Properties predicted by machine learning for real and hypothetical materials (not calculations)

Zr3TiMn2Al2 [#123] was studied in ML-r2SCAN, where its reflectance (450 nm) equals 51.5 %.

Sc5FeIn4 [#123] was studied in ML-r2SCAN, where its reflectance (450 nm) equals 49.1 %.

Within ML-r2SCAN, TiIr3 [#221] is found to have a reflectance (450 nm) of 66.7 %.

Hf3Fe10SiC12 [#221] was studied in ML-r2SCAN, where its reflectance (450 nm) equals 46.0 %.

Sc6ZnRu [#139] was studied in ML-r2SCAN, where its reflectance (450 nm) equals 44.1 %.

BaIr4B4 [#86] was studied in ML-r2SCAN, where its reflectance (450 nm) equals 45.9 %.

Ca7Y16MgSn8C8 [#123] was studied in ML-r2SCAN, where its reflectance (450 nm) equals 41.8 %.

Within ML-r2SCAN, ScTeZn [#189] is found to have a reflectance (450 nm) of 38.5 %.

TiTeS [#12] was studied in ML-r2SCAN+rVV10, where its reflectance (450 nm) equals 32.6 %.

GeSb [Cmcm] was studied in ML-r2SCAN+rVV10, where its reflectance (450 nm) equals 64.8 %.

Within ML-r2SCAN, Pd2Ag2Zn5 [#2] is found to have a reflectance (450 nm) of 53.1 %.

Within ML-r2SCAN, HfCr5 [#129] is found to have a reflectance (450 nm) of 51.3 %.

Within ML-r2SCAN, MoAlP [#107] is found to have a reflectance (450 nm) of 52.6 %.

Within ML-r2SCAN, Ti3VPd12 [#123] is found to have a reflectance (450 nm) of 64.0 %.

YMg3Sc4Zn2 [#139] was studied in ML-r2SCAN, where its reflectance (450 nm) equals 51.1 %.

Ni6CuZn5 [#71] was studied in ML-r2SCAN, where its reflectance (450 nm) equals 45.6 %.